At the ML-DFT-r2SCAN level, MnAu5Ba4 (space group P4/mmm) shows a bulk modulus K of 43 GPa. At the ML-DFT-PBEsol level, the (110) surface plane of Hf2Si (dihafnium silicide) (space group I4/mcm) shows a surface energy per unit area of 2.7 J/m². According to ML-DFT-r2SCAN, Ni3Hf on an amorphous ZrO2 substrate (remark: a learned potential made the glass; this method failed a lab check) has an eWF of 4.1 eV. At the ML-r2SCAN+rVV10 with HSE06 band edges level, ML MoSSe (Se side down) contacted by V(100) (remark: this method failed a lab check) shows a Schottky barrier height for electrons of 1.1 eV. At the ML-HSE06 with spin–orbit coupling level, the In0.0625Al0.5Ga0.4375As/In0.4375Al0.1875Ga0.375As interface, strained to Al0.625Ga0.375As (001) (remark: this method failed a lab check) shows a valence band offset E_v(In0.0625Al0.5Ga0.4375As) − E_v(In0.4375Al0.1875Ga0.375As) of -0.3 eV. According to ML-r2SCAN+rVV10, ML WS2 contacted by ZrSiTe has an unrelaxed work of separation W_sep of 0.3 J/m². According to ML-r2SCAN+rVV10, a-SiMgOxNy (Si:Mg = 80:20, O:N = 57:43) (remark: a learned potential made the glass) has a Young modulus of 145 GPa. According to ML-HSE06 with spin–orbit coupling, Al0.4375Ga0.5625Sb/Cd0.875Mg0.125Se on CdSe(110) (remark: this method failed a lab check) has a conduction band offset E_c(Cd0.875Mg0.125Se) − E_c(Al0.4375Ga0.5625Sb) of -1.0 eV. According to ML-DFT-r2SCAN, the (301) surface plane of Nb4Zn4Si7 (space group I4/mmm) has a surface energy per unit area of 1.7 J/m². At the ML-r2SCAN+rVV10 with HSE06 band edges level, ML SnO contacted by HfSiS (remark: this method failed a lab check) shows a Schottky barrier height for electrons of 2.5 eV. At the ML-DFT-r2SCAN level, Ba6Ca (space group R32) shows a Drude plasma frequency of 1.2 eV. At the ML-r2SCAN with HSE06's shift level, a-HfAlOxNy (Hf:Al = 52:48, O:N = 67:33) (remark: a learned potential made the glass; this method failed a lab check) shows a predicted Tauc band gap of 3.9 eV.